ML-DFT (r2SCAN) gives amorphous SiO2/HfO2 with an oxide layer of 50% Ce and 50% Te (remark: a learned potential made the glass; this method failed a lab check; the HfO2 is largely crystalline) a ΔV<sub>T</sub> of -0.630 V.
an ML model of the study of a defect (r2SCAN+rVV10, against HSE06's band edges) predicts that O on As's site in As4S4 in P21/c (remark: further charges may be stable) has a formation energy of the defect with the Fermi level at mid-gap, under growth conditions that favour it of 1.61 eV.
ML-r2SCAN+rVV10 gives PaCuBaS<sub>4</sub> in P6<sub>3</sub>mc (temperature: 300) an isotope-pure κ<sub>ph</sub> at T = 300 K, averaged over directions (BTE, r2SCAN) of 1.38 W/(m K).
ML-r2SCAN+rVV10 predicts that Bi<sub>3</sub>Pt<sub>2</sub>Te in P2<sub>1</sub> has a bulk modulus B of 97 GPa.
ML-DFT (r2SCAN) gives Ir<sub>2</sub>GaMg in Fm-3m a modulus of rigidity of 108 GPa.
ML-DFT (r2SCAN) predicts that the largely disordered HfSi–a-Al<sub>2</sub>O<sub>3</sub> interface, with 2 interfacial O atoms per nm² (remark: a learned potential made the glass; this method failed a lab check) has an effective workfunction Φ<sub>eff</sub> of 3.90 eV.
ML-r2SCAN+rVV10 predicts that Pd(001) on Ga-ended Ti2GaC(0001) (211 MAX structure) (remark: this method failed a lab check) has a work of separation (WoS) of 4.41 J/m2.
ML-DFT (r2SCAN) gives Rh<sub>2</sub>MnOs in P4/mmm an unscreened plasma frequency of 5.09 eV.
ML-DFT (r2SCAN) gives Al<sub>2</sub>TaZr<sub>3</sub>C<sub>2</sub> in P3m1 a ΔH<sub>f</sub> of -0.70 eV per atom.
an ML model of a learned potential gives amorphous 83Ga<sub>2</sub>O<sub>3</sub>–17Al<sub>2</sub>O<sub>3</sub> (mol%) a ρ of 4.08 g/cm^3.
ML-RPBE gives the (10-11) surface of RhAs in P63/mmc a RPBE-calculated hydrogen adsorption energy ΔE_H* of 0.11 eV.
ML-DFT (r2SCAN) predicts that ZnGe<sub>15</sub>Se<sub>31</sub> in P1 has an average electron effective mass of 0.63 m0.
ML-r2SCAN+rVV10 predicts that TlAlF6 in R-3 has a ΔH<sub>f</sub> of -2.94 eV per atom.
ML-r2SCAN+rVV10 gives CuPr2CaO5 in P4/mbm a ΔH<sub>f</sub> of -2.90 eV per atom.
ML-r2SCAN with HSE06's shift predicts that amorphous Ta63C37 oxide (remark: a learned potential made the glass; this method failed a lab check) has a predicted E<sub>g</sub> (Tauc) of 4.72 eV.
ML-DFT (r2SCAN) gives the crystalline Nb<sub>3</sub>Ni–a-Al<sub>2</sub>O<sub>3</sub> interface (remark: a learned potential made the glass; this method failed a lab check) an effective workfunction Φ<sub>eff</sub> of 4.00 eV.
ML-DFT (r2SCAN) predicts that a single Ag ↔ Ba site swap in ordered Sr<sub>1.5</sub>Ba<sub>4.5</sub>Ag in Immm (charge: 0) has a defect formation energy E<sub>form</sub> of a closely spaced antisite pair of 1.07 eV.
ML-DFT (r2SCAN) gives Au<sub>10</sub>Pt<sub>3</sub>Ni<sub>2</sub>ReSr in P-3m1 a ρ(300 K) of 21.4 μΩ cm.
ML-DFT (r2SCAN) predicts that BeTi<sub>2</sub>C in P6<sub>3</sub>/mmc has an average linear thermal expansion coefficient at 300 K of 6.7 ppm/°C.
ML-HSE06 with spin–orbit coupling predicts that the InAs/In<sub>x</sub>Al<sub>1−x</sub>As (x = 0.5) interface, coherently strained to (001)-oriented In<sub>0.4375</sub>Al<sub>0.5625</sub>As (remark: this method failed a lab check) has a VBM of InAs relative to In<sub>0.5</sub>Al<sub>0.5</sub>As of 0.44 eV.
ML-r2SCAN with HSE06's shift gives amorphous 66.7SiO<sub>2</sub>–22.7Al<sub>2</sub>O<sub>3</sub>–10.7La<sub>2</sub>O<sub>3</sub> (mol%) (remark: a learned potential made the glass; this method failed a lab check) a predicted E<sub>g</sub> (Tauc) of 6.60 eV.
ML-r2SCAN+U predicts that Bi<sub>2</sub>V<sub>3</sub>P<sub>6</sub>O<sub>24</sub> in P1 (remark: without LO-TO splitting) has a highest phonon wavenumber at q = 0 (without LO–TO splitting) of 1206 cm⁻¹.
ML-DFT (r2SCAN) gives Al and Zr on each other's sites in AlZr4N3 in P63/mmc (charge: 0) a defect formation energy E<sub>form</sub> of a closely spaced antisite pair of 3.02 eV.
ML-DFT (r2SCAN) gives a-Si<sub>52</sub>Cu<sub>25</sub>Ni<sub>18</sub>Zn<sub>5</sub> (remark: a learned potential made the glass; the modulus is about 15% above a fully relaxed glass's) a Young's modulus of 112 GPa.